Machine-learning estimates (not calculations):

With ML-r2SCAN and HSE06, we obtain for Cu2MgSnS4 (space group I-42m) a static k value of 9.0.
Calculations on tetragonal La$_6$AuIn (space group #139) with ML-r²SCAN yield a bulk resistivity at room temperature of 115 uOhm cm.
Calculations on the (010) surface of orthorhombic Ba$_3$Ta$_3$P$_4$Pt$_6$ (space group #63) with ML-r2SCAN+rVV10 yield a workfunction of 2.37 eV.
With ML-r²SCAN, we obtain for the (131) surface of CaAg3 (space group Cmcm) a workfunction of 3.40 eV.
With ML-r²SCAN, we obtain for O in Ti at 850 K a grain boundary segregation free energy of -0.07 eV.
Calculations on a dilute In impurity in face-centered cubic palladium with ML-r²SCAN yield a dissolution energy from the elemental solute of -2.00 eV.
Calculations on Ge2As2S7 (space group P21/c) with ML-HSEsol (remark: without LO-TO splitting) yield a highest phonon wavenumber at q = 0 (without LO–TO splitting) of 489 cm⁻¹.
With ML-HSE06 + SOC, we obtain for the GaAs$_{1-x}$Sb$_x$ (x = 0.9375)/In$_x$Ga$_{1-x}$As (x = 0.875) interface, strained to Al$_{0.375}$Ga$_{0.625}$Sb (001) (remark: this method failed a lab check) a conduction band offset ΔE$_c$ (positive if lower in GaAs$_{0.0625}$Sb$_{0.9375}$) of -0.77 eV.
Calculations on Ag3TaTe2O2 (space group Cmm2) (at 300 K) with ML-r2SCAN+rVV10 yield an isotopically pure lattice thermal conductivity of 1.04 W m⁻¹ K⁻¹.
Calculations on Mg21Mn5Ru14 (space group Cmmm) with ML-r²SCAN yield a shear modulus G of 48.7 GPa.
With ML-r2SCAN+rVV10 with HSE06 band edges, we obtain for ML MoSe$_2$ in contact with Rh(110) (remark: this method failed a lab check) an E$_c$ − E$_F$ at the interface of 0.87 eV.
With ML-r²SCAN, we obtain for the (010) surface of monoclinic Li$_2$ZnSiSe$_3$S (space group #8) a ΔE$_{ads}$(H$_2$O) at the r²SCAN level of -1.16 eV.